## TiO2 [P2_1/c, #14], Mn interstitial defect (Mn_i)
ML-r2SCAN, against HSE06's band edges results
deepest defect transition level, from the nearer of the VBM and CBM: 1.49 eV

## WBSeS2 [R3m, #160], H interstitial defect (H_i)
ML-r2SCAN+rVV10, against HSE06's band edges results
deepest defect transition level, from the nearer of the VBM and CBM: 0.57 eV

## MgZn2Te3 [Cc, #9], N interstitial defect (N_i)
ML-r2SCAN+rVV10, against HSE06's band edges results
deepest defect transition level, from the nearer of the VBM and CBM: 0.86 eV

## Cu2ZnSiS4 [I-4, #82], H interstitial defect (H_i)
ML-r2SCAN, against HSE06's band edges results
deepest defect transition level, from the nearer of the VBM and CBM: 1.46 eV